Surrogate-model predictions

crystal, symmetry, case, functional, remark, trap level Et − Ev (2+/3+) [eV]
Si₂N₂O (disilicon dinitride oxide), #36, pair made of interstitial chlorine and silicon on the nitrogen site (Clᵢ–Si_{N}), ML-estimated HSE06, shallow levels aren't counted, 0.36